Learned estimates of DFT results for known or invented materials.

compound  functional  remark  static dielectric constant
melt-quenched amorphous Zn₀.₈₄Ga₀.₁₆O₁.₀₈  ML-r²SCAN  a learned potential made the glass  12
amorphous P31Se47Te22  ML-r²SCAN  a learned potential made the glass  15
amorphous Zn68N13Al13Si6 oxynitride with 45% N  ML-r²SCAN  a learned potential made the glass  13
melt-quenched amorphous Hf₀.₅₈In₀.₂₇Nb₀.₀₉Si₀.₀₆O₁.₉₁  ML-r²SCAN  a learned potential made the glass  18
melt-quenched amorphous Hf₀.₉₆Sr₀.₀₄O₁.₉₆  ML-r²SCAN  a learned potential made the glass  19
melt-quenched amorphous B₀.₅₃Al₀.₂₁In₀.₁₉Si₀.₀₇O₁.₅₃₅  ML-r²SCAN  a learned potential made the glass  6.8
melt-quenched amorphous B₀.₇₉Al₀.₁₄Si₀.₀₇O₁.₅₃₅  ML-r²SCAN  a learned potential made the glass  3.8
amorphous Si13Se58S29  ML-r²SCAN  a learned potential made the glass  6.1
melt-quenched amorphous LaTePOxNy (La:Te:P = 37:33:30, O:N = 50:50)  ML-r²SCAN  a learned potential made the glass  19
melt-quenched amorphous Ge₀.₈₅W₀.₁₅O₂.₁₅  ML-r²SCAN  a learned potential made the glass  6.2
amorphous Sc59Zn41 oxide  ML-r²SCAN  a learned potential made the glass  18
melt-quenched amorphous As₁₁Ge₄₆Se₂₇Si₁₆  ML-r²SCAN  a learned potential made the glass  17
melt-quenched amorphous LaSiTiOxNy (La:Si:Ti = 53:36:11, O:N = 50:50)  ML-r²SCAN  a learned potential made the glass  21
amorphous In52Pt22Zr18S8 oxide  ML-r²SCAN  a learned potential made the glass  16
amorphous Al18Se44As38  ML-r²SCAN  a learned potential made the glass  11
melt-quenched amorphous Sn₀.₄₆In₀.₄₂Ga₀.₁₂O₁.₇₃  ML-r²SCAN  a learned potential made the glass  15
melt-quenched amorphous Al₀.₄₆Ta₀.₂₄Hf₀.₂Si₀.₁O₁.₈₉  ML-r²SCAN  a learned potential made the glass  12
melt-quenched amorphous Zr₀.₇₃Ta₀.₁₇Si₀.₁O₂.₀₈₅  ML-r²SCAN  a learned potential made the glass  20
amorphous Nb39Ti32Co29 oxide  ML-r²SCAN  a learned potential made the glass  23
melt-quenched amorphous Te₀.₅₄Bi₀.₃₂Ga₀.₁₄O₁.₇₇  ML-r²SCAN  a learned potential made the glass  22
melt-quenched amorphous Ge₃₁S₃₂Sb₃₂Se₅  ML-r²SCAN  a learned potential made the glass  24
melt-quenched amorphous Nb₀.₄₈La₀.₃₅Al₀.₁₇O₁.₉₈  ML-r²SCAN  a learned potential made the glass  21
amorphous Ta59Ge26Hf15 oxide  ML-r²SCAN  a learned potential made the glass  14
melt-quenched amorphous Zn₀.₇₄In₀.₁₆Zr₀.₁O₁.₁₈  ML-r²SCAN  a learned potential made the glass  15